A fitted model's guesses for possibly hypothetical materials (not first-principles results)

[ML-DFT (r2SCAN)] La2Cr4GaGe3 (P-4m2): highest plasma frequency = 2.71 eV
[ML-DFT (r2SCAN)] La3ScAl4S12 (P2/m): vibrational free energy (298 K) = 2 meV/atom
[ML-r2SCAN+rVV10] P63/mmc RhTe(10-10) on P63/mmc Mg(0001): contact potential = 0.90 eV
[ML-r2SCAN+rVV10] Cu (110) grown on RbTmS2 (10-11): interface dipole = 2.38 eV
[ML-DFT (r2SCAN)] MoOs7 (P-6m2), neutral vacant molybdenum site (VMo), molybdenum chemical potential at its upper limit: change of net moment = 0.00 μB
[ML-DFT (r2SCAN)] Ba6Al3Zn2Au (P-1): interband ε2 (5 eV) = 3.86
[ML-r2SCAN + spin-orbit coupling] BiInV2O8 (P-3m1): r2SCAN gap with the coupling = 2.85 eV
[ML-DFT (r2SCAN)] BaMg3Pd4 (P4/mmm): elastic constant (C66) = 24.3 GPa
[ML-r2SCAN+U] MnHfTiO6 (P42nm): vibrational free energy (50 K) = 72.4 meV/atom
[ML-r2SCAN+rVV10 shifted to the HSE06 gap] Tl5CuS12 (P21): onset of direct absorption at 10 per μm = 2.02 eV
[ML-DFT (r2SCAN)] HfSe (P-6m2): transverse sound speed = 2.76 km/s
[ML-DFT (r2SCAN)] ZrTaWRh (P4mm): reflectance (550 nm) = 59.2 %